Values estimated by a neural network for possibly hypothetical materials (not first-principles results).

[ML-DFT-r2SCAN] Hf3SiO8 (P1), (111) surface: surface energy = 1.32 J/m2
[ML-DFT-r2SCAN] Nb₃Bi (Pm3̄n), (110) face: surface energy = 1.82 J/m2